Q: What does ML-r2SCAN meta-GGA give for Ba2GePt6Si (space group C2/m)?
A: The minimum unscreened plasma energy over polarizations is 2.59 eV.

Q: What does ML-r2SCAN meta-GGA give for Au8Ir3Pt4Sn3 (space group R-3m)?
A: The minimum unscreened plasma energy over polarizations is 3.12 eV.

Q: What does ML-r2SCAN meta-GGA give for Co10Fe3Rh5 (space group P-62m)?
A: The minimum unscreened plasma energy over polarizations is 4.46 eV.

Q: What does ML-r2SCAN meta-GGA give for NbVW2 (space group P4/mmm)?
A: The minimum unscreened plasma energy over polarizations is 7.46 eV.